Estimates, from a fitted model

C2CaF6I2O6 (R-3) has an ML-estimated lattice constant a of 9.33 Å at room temperature.

BiF4Rb (Fm-3m) has an ML-estimated lattice constant a of 5.617 Å at room temperature.